Predictions of a model fitted to DFT for materials that may not exist (not calculations)

formula; functional; remark; estimated Tauc gap energy E_T [eV]
amorphous W59La41 oxide; ML-r2SCAN with HSE06's shift; "a learned potential made the glass; this method failed a lab check"; 4.42
a-Si-P-Mg-K-O (cation ratio Si:P:Mg:K = 75:14:8:3); ML-r2SCAN with HSE06's shift; "a learned potential made the glass; this method failed a lab check"; 7.35
a-Al-P-Si-O (cation ratio Al:P:Si = 48:26:26); ML-r2SCAN with HSE06's shift; "a learned potential made the glass; this method failed a lab check"; 6.82
a-Si-Ti-Mg-O (cation ratio Si:Ti:Mg = 67:19:14); ML-r2SCAN with HSE06's shift; "a learned potential made the glass; this method failed a lab check"; 4.64
a-Si₂₂.₂Y₁₁.₇Al₅.₁O₄₃.₉N₁₇.₁; ML-r2SCAN with HSE06's shift; "a learned potential made the glass; this method failed a lab check"; 4.98
amorphous gallium-arsenic-tellurium-sulfur (16 at.% Ga, 42 at.% As, 34 at.% Te and 8 at.% S); ML-r2SCAN with HSE06's shift; "a learned potential made the glass; this method failed a lab check"; 0.81
a-(Sn₀.₄₇Zr₀.₃₆Ti₀.₁₇)O₂; ML-r2SCAN with HSE06's shift; "a learned potential made the glass; this method failed a lab check"; 3.89
amorphous Hf/Sc-doped La₂O₃ (11 cation % Hf and 9 cation % Sc); ML-r2SCAN with HSE06's shift; "a learned potential made the glass; this method failed a lab check"; 5.04
a-Sn-Ga-W-O (cation ratio Sn:Ga:W = 64:24:12); ML-r2SCAN with HSE06's shift; "a learned potential made the glass; this method failed a lab check"; 3.10
amorphous Zr25La41S34; ML-r2SCAN with HSE06's shift; "a learned potential made the glass; this method failed a lab check"; 2.70
a-(B₀.₇₅Al₀.₂₅)₂O₃; ML-r2SCAN with HSE06's shift; "a learned potential made the glass; this method failed a lab check"; 7.35
amorphous Al51P49 oxide; ML-r2SCAN with HSE06's shift; "a learned potential made the glass; this method failed a lab check"; 7.04